Surrogate-model predictions

[ML-predicted HSE06] cubic Y2O3 [Ia-3], Al on Y's site next to Se on O's site: association energy for (Al_{Y}-Se_{O})^•••• formed from Al_{Y}^•• + Se_{O}^•• (energy released on pairing) = 1.96 eV
[estimated HSE06] InGaZnO4 [P2/m], Ag_{Ga}–Ga_{Zn} pair, alloy with ordered site occupancy (remark: shallow levels aren't counted): (2+/1+) defect level below the bottom of the conduction band = 2.85 eV
[ML-HSE06] β-Ga2O3 [C2/m], V_{Ga}–Cu_{i} pair (remark: shallow levels aren't counted): (0/1−) defect level below the bottom of the conduction band = 2.21 eV
[ML-predicted HSE06] bixbyite In2O3, Re_{In}–O_{i} pair (remark: shallow levels aren't counted): (4+/2+) defect level above the top of the valence band = 1 eV
[ML-estimated r²SCAN] CdTe [F-43m], Sr migration by the vacancy mechanism, zinc-blende, on Cd's site, paired with a vacancy of Cd, charge -2: migration barrier = 1.45 eV
[ML-HSE06] α-Al2O3 [R-3c], Sr on Al's site next to interstitial Cr: association energy for (Sr_{Al}-Cr_{i})′′ formed from Sr_{Al}′ + Cr_{i}′ (energy released on pairing) = 0.07 eV
[ML-predicted HSE06] 3C-SiC [F-43m], Bi_{Si}–V_{Si} pair (remark: shallow levels aren't counted): (0/1−) defect level above the top of the valence band = 1.89 eV
[estimated HSE06] wurtzite ZnO [P6_3mc], Br_{O}–Ca_{Zn} pair: association energy for (Br_{O}-Ca_{Zn})^• formed from Br_{O}^• + Ca_{Zn}^× (energy released on pairing) = -0.1 eV